Task: estimate the ML-r²SCAN result for La4Pd3Sn (#25).
Answer: unscreened free-carrier plasma energy ħω_p 2.96 eV

Task: estimate the ML-r²SCAN result for Ta5O2 (#15).
Answer: unscreened free-carrier plasma energy ħω_p 2.65 eV

Q: What does ML-r²SCAN give for CuNi4B2Pt14 (#225)?
A: The unscreened free-carrier plasma energy ħω_p is 3.80 eV.

Q: What does ML-r²SCAN give for CaNiCu4 (#51)?
A: The unscreened free-carrier plasma energy ħω_p is 4.59 eV.

Task: estimate the ML-r²SCAN result for Sc5In6 (#65).
Answer: unscreened free-carrier plasma energy ħω_p 3.10 eV

Q: What does ML-r²SCAN give for Y4Nb6V (P42/mmc)?
A: The unscreened free-carrier plasma energy ħω_p is 2.80 eV.

Task: estimate the ML-r²SCAN result for Rh2Pd3Pt3 (#47).
Answer: unscreened free-carrier plasma energy ħω_p 6.31 eV

Task: estimate the ML-r²SCAN result for MgZnAgPd (#216).
Answer: unscreened free-carrier plasma energy ħω_p 8.67 eV

Task: estimate the ML-r²SCAN result for La2PtCu4Al3 (#62).
Answer: unscreened free-carrier plasma energy ħω_p 3.51 eV

Q: What does ML-r²SCAN give for Mg2ScAl9 (P4/mmm)?
A: The unscreened free-carrier plasma energy ħω_p is 7.05 eV.

Task: estimate the ML-r²SCAN result for ScP2Ga2 (#11).
Answer: unscreened free-carrier plasma energy ħω_p 3.05 eV

Q: What does ML-r2SCAN+rVV10 give for InPt4Te8 (#216)?
A: The unscreened free-carrier plasma energy ħω_p is 2.01 eV.

Q: What does ML-r²SCAN give for La7Pd2S2 (#137)?
A: The unscreened free-carrier plasma energy ħω_p is 2.17 eV.

Q: What does ML-r²SCAN give for PtPd4 (#140)?
A: The unscreened free-carrier plasma energy ħω_p is 6.50 eV.

Task: estimate the ML-r²SCAN result for Mn3FeGe3 (P4/nmm).
Answer: unscreened free-carrier plasma energy ħω_p 3.48 eV

Task: estimate the ML-r²SCAN result for Pd8AlC2 (#71).
Answer: unscreened free-carrier plasma energy ħω_p 3.81 eV